Machine-learning estimates, not calculations

formula & space group & system & method & migration barrier [eV] \\
\hline
trigonal GeO$_{2}$ & P3$_{1}$21 & Co interstitial migration, α-quartz, q=+3 & estimated r²SCAN & 0.44 \\